Machine-learning estimates, not calculations

surrogate r2SCAN+rVV10 predicts that a SiO2(101) (I-42d)/MgAl2C2(0001) junction has a work of separation of 1.37 J/m². surrogate r2SCAN+rVV10 gives a Ru7B3(10-10)/AlF3(01-12) junction (remark: this method failed a lab check: work of separation) a work of separation of 0.63 J/m².